Learned estimates of DFT results for known or invented materials (not calculations):

Within ML-r2SCAN+rVV10, a ZrTe (10-11) (P-6m2)/Cr (111) (Fm-3m) junction (remark: this method failed a lab check) is found to have a work of separation of 3.2 J/m².

Within ML-r2SCAN+rVV10, Fm-3m MgO(100) on Fd-3m YPt2(110) (remark: this method failed a lab check) is found to have a work of separation of 1.2 J/m².

Within ML-r2SCAN+rVV10, an AgLaOS (001) (P4/nmm)/Sb2Te (0001) (P-3m1) junction (remark: this method failed a lab check) is found to have a work of separation of 0.8 J/m².

Within ML-r2SCAN+rVV10, P6/mmm YbSi2(11-20) on R-3m PtCoO2(0001) (remark: this method failed a lab check) is found to have a work of separation of 5.5 J/m².

Within ML-r2SCAN+rVV10, a NdSb (100) (Fm-3m)/Ba2ZnBi2 (010) (Ibam) junction (remark: this method failed a lab check) is found to have a work of separation of 0.7 J/m².

Within ML-r2SCAN+rVV10, a BaAgSb (0001) (P6_3/mmc)/PtF4 (010) (Fdd2) junction (remark: this method failed a lab check) is found to have a work of separation of 2.7 J/m².

an AlGaN2 (100) (Pmc2_1) [wurtzite (11-20)]/MgB9N (0001) (R-3m) junction was studied in ML-r2SCAN+rVV10 (remark: this method failed a lab check), where its work of separation equals 2.7 J/m².

a TbZn (110) (Pm-3m)/Cu3Au (110) (Pm-3m) junction was studied in ML-r2SCAN+rVV10 (remark: this method failed a lab check), where its work of separation equals 3.1 J/m².